Estimated by a model fitted to DFT

Task: estimate the surrogate r²SCAN+rVV10 result for hexagonal PtSb(10-10)/tetragonal YSi2(001).
Answer: ideal work of separation 1.42 J/m²

Task: estimate the surrogate r²SCAN+rVV10 result for Fm-3m Co2MnSn(100) on Im-3 IrAs3(100) (remark: this method failed a lab check: work of separation).
Answer: ideal work of separation 3.04 J/m²